Surrogate-model predictions for materials that may not exist (not simulated directly)

We ran ML-r²SCAN on ScB3O6 [P4/mmm] and found that its mh* is 2.0 m_e.
We ran ML-r2SCAN+U on orthorhombic PrCoO3 (praseodymium cobalt oxide) [Pnma] and found that its mh* is 3 m_e.
We ran ML-r²SCAN on Mn13Ge2I24 [P-3] and found that its mh* is 2.2 m_e.
We ran ML-r²SCAN on hexagonal ordered Sn0.5Si0.5 [P63mc] and found that its mh* is 0.28 m_e.